Surrogate-model predictions

Crystal	Functional	Remark	Interfacial work of separation [J/m2]
La(0001) (P63/mmc) on CoSn2(101) (I4/mcm)	ML-estimated r²SCAN+rVV10	-	2.43
Fe3Al(100) (Fm-3m) on SrZrO3(100) (Pm-3m)	ML-estimated r²SCAN+rVV10	this method failed a lab check: work of separation	2.27